# Learned estimates of DFT results for materials that may not exist

ML-r2SCAN meta-GGA run on Cu7Zn2Al2 (Imm2, orthorhombic) finished: absorption of a small sphere in water (700 to 1350 nm) = 2.51 μm²/μm³
ML-r2SCAN meta-GGA run on La2RhPd3Sn4 (P-4m2, tetragonal) finished: absorption of a small sphere in water (700 to 1350 nm) = 6.92 μm²/μm³
ML-r2SCAN meta-GGA run on Hf10PdSb5 (I422, tetragonal) finished: absorption of a small sphere in water (700 to 1350 nm) = 5.61 μm²/μm³
ML-r2SCAN meta-GGA run on K2Pd4Al3 (Cmce, orthorhombic) finished: absorption of a small sphere in water (700 to 1350 nm) = 6.06 μm²/μm³
ML-r2SCAN meta-GGA run on Zn3Pt2Ge (Cmmm, orthorhombic) finished: absorption of a small sphere in water (700 to 1350 nm) = 4.09 μm²/μm³
ML-r2SCAN meta-GGA run on YPd (Pnma, orthorhombic) finished: absorption of a small sphere in water (700 to 1350 nm) = 6.40 μm²/μm³
ML-r2SCAN meta-GGA run on SrMgPt2Sn (I-4m2, tetragonal) finished: absorption of a small sphere in water (700 to 1350 nm) = 6.14 μm²/μm³
ML-r2SCAN meta-GGA run on SrScPd2Zn2 (P-3m1, trigonal) finished: absorption of a small sphere in water (700 to 1350 nm) = 5.84 μm²/μm³
ML-r2SCAN+rVV10 run on Ba2ScVBi4 (P2/m) finished: absorption of a small sphere in water (700 to 1350 nm) = 6.70 μm²/μm³
ML-r2SCAN meta-GGA run on Zr3RhAu2Mn3 (P-62m, hexagonal) finished: absorption of a small sphere in water (700 to 1350 nm) = 5.06 μm²/μm³
ML-r2SCAN+rVV10 run on GaAu6Bi2 (Immm, orthorhombic) finished: absorption of a small sphere in water (700 to 1350 nm) = 3.41 μm²/μm³
ML-r2SCAN meta-GGA run on CaSnNb2S8 (Cmmm, orthorhombic) finished: absorption of a small sphere in water (700 to 1350 nm) = 3.12 μm²/μm³
ML-r2SCAN meta-GGA run on Hf2Ta8Nb10Ga4Co3 (Cmcm, orthorhombic) finished: absorption of a small sphere in water (700 to 1350 nm) = 3.84 μm²/μm³
ML-r2SCAN meta-GGA run on Ni3Ru7 (C2/m, monoclinic) finished: absorption of a small sphere in water (700 to 1350 nm) = 1.72 μm²/μm³
ML-r2SCAN meta-GGA run on PrGa8CuNi3 (C2, monoclinic) finished: absorption of a small sphere in water (700 to 1350 nm) = 4.36 μm²/μm³
ML-r2SCAN meta-GGA run on SrAlGa3 (P2_1/m, monoclinic) finished: absorption of a small sphere in water (700 to 1350 nm) = 3.93 μm²/μm³
ML-r2SCAN meta-GGA run on Ba2Cu3AuGe4 (P-4m2, tetragonal) finished: absorption of a small sphere in water (700 to 1350 nm) = 6.18 μm²/μm³
ML-r2SCAN meta-GGA run on Sr3CaSc3Ni2Sb6 (P-4m2, tetragonal) finished: absorption of a small sphere in water (700 to 1350 nm) = 4.55 μm²/μm³
ML-r2SCAN meta-GGA run on Sr2ZnCrFe2Ir2 (P4mm, tetragonal) finished: absorption of a small sphere in water (700 to 1350 nm) = 4.35 μm²/μm³
ML-r2SCAN+rVV10 run on Sr2SbAs2 (R-3, rhombohedral) finished: absorption of a small sphere in water (700 to 1350 nm) = 6.11 μm²/μm³
ML-r2SCAN meta-GGA run on OTiZn4 (F-43m, cubic) finished: absorption of a small sphere in water (700 to 1350 nm) = 5.33 μm²/μm³
ML-r2SCAN meta-GGA run on Mg10CuFe6 (P-6m2) finished: absorption of a small sphere in water (700 to 1350 nm) = 4.46 μm²/μm³
ML-r2SCAN meta-GGA run on MnPt6Sn (P4/mmm, tetragonal) finished: absorption of a small sphere in water (700 to 1350 nm) = 3.88 μm²/μm³
ML-r2SCAN meta-GGA run on Hf6Ge3PtRh (P-62m, hexagonal) finished: absorption of a small sphere in water (700 to 1350 nm) = 5.17 μm²/μm³